Values estimated by a neural network for materials that may not exist (not simulated directly):

Q: What does ML-r2SCAN give for a dilute solid solution of copper in Cr [Im-3m]?
A: The solution energy referenced to the solute's elemental chemical potential is 0.90 eV.

Q: What does ML-r2SCAN give for a dilute Sb solute in Mo [P63/mmc]?
A: The solution energy referenced to the solute's elemental chemical potential is 0.64 eV.

Q: What does ML-r2SCAN+rVV10 give for a dilute Sn solute in Sb [R-3m]?
A: The solution energy referenced to the solute's elemental chemical potential is 0.05 eV.

Q: What does ML-r2SCAN give for a dilute solid solution of bismuth in Mn [P4₁32]?
A: The solution energy referenced to the solute's elemental chemical potential is 0.86 eV.

Q: What does ML-r2SCAN give for a dilute Si solute in Al [Fm-3m]?
A: The solution energy referenced to the solute's elemental chemical potential is 0.66 eV.

Task: estimate the ML-r2SCAN result for a dilute solid solution of palladium in Rh [P6₃/mmc].
Answer: solution energy referenced to the solute's elemental chemical potential 0.28 eV

Q: What does ML-r2SCAN give for a dilute solid solution of hafnium in Ga [I4/mmm]?
A: The solution energy referenced to the solute's elemental chemical potential is -0.93 eV.